- C14H24P6Rb2 (P-1): ML-r²SCAN+SOC band gap Eg including spin-orbit coupling (r2SCAN) 3.47 eV
- K6Na4Cd5O10 (R-3m): ML-r²SCAN+rVV10 shifted to the HSE06 gap birefringence at a wavelength of 589 nm 0.116
- Ba3Ga2ZrO8 (P-3m1): ML-r2SCAN bandgap calculated with spin–orbit coupling (SOC) 4.32 eV
- BiMg2Se3F (P1): ML-r²SCAN+rVV10 Debye temperature ΘD based on the mean phonon frequency ⟨ω⟩ 325 K
- Co7Zn2Sn (I4/mmm): ML-r2SCAN intensity reflection coefficient at 550 nm 60.5 %
- CaMn2O(PO4)2(10-1) (C2), from the bulk band edges: ML-r²SCAN+U E_vac − E_CBM 5.85 eV
- LiMn3O6 (Cm): ML-r2SCAN frequency of the uppermost LO branch as q → 0 743 cm⁻¹
- K2AgAlP2 (Cmce): ML-HSE06 reflectance in the transparent region below the gap 0.185